Machine-learning estimates, not calculations

orthorhombic YSi(111)/rhombohedral KLaS2(0001) interface by ML-predicted r2SCAN+rVV10 (remark: this method failed a lab check: work of separation) => work of separation 0.24 J/m²
hexagonal Na3Sb(0001)/hexagonal GaN(0001)A interface by ML-predicted r2SCAN+rVV10 => work of separation 1.27 J/m²
orthorhombic Ru4Si3(001)/tetragonal CoSn2(101) interface by ML-predicted r2SCAN+rVV10 => work of separation 2.48 J/m²
β-DyH2(111)/TiSi2(001) (Fddd) interface by ML-predicted r2SCAN+rVV10 => work of separation 2.14 J/m²
I41/amd MoB(001) on Fm-3m LiF(100) by ML-predicted r2SCAN+rVV10 (remark: this method failed a lab check: work of separation) => work of separation 0.29 J/m²
P4132 Ta3Al2C(100) on Fm-3m Pt(100) by ML-predicted r2SCAN+rVV10 => work of separation 5.54 J/m²
Li(110) in contact with thortveitite-type Y2Si2O7(111) by ML-predicted r2SCAN+rVV10 (remark: this method failed a lab check: a work of adhesion's change between two substrates) => work of separation 1.28 J/m²
tetragonal NiSi3P4(102)/M-LiTa3O8(110) interface by ML-predicted r2SCAN+rVV10 => work of separation 0.36 J/m²